Machine-learning estimates (not simulated directly).

## Hg₀.₅₆₂₅Zn₀.₄₃₇₅S₀.₉₃₇₅Te₀.₀₆₂₅–InAlP (62.5% In) heterointerface (substrate: ZnSe(001))
ML-HSE06+SOC results
remark: this method failed a lab check
band offset VBM(Hg₀.₅₆₂₅Zn₀.₄₃₇₅S₀.₉₃₇₅Te₀.₀₆₂₅) − VBM(In₀.₆₂₅Al₀.₃₇₅P): -0.15 eV

## Hf3MnGe3 (space group C2/m), (20-1) surface
ML-RPBE results
DFT-RPBE adsorption energy E_ads of H: -0.75 eV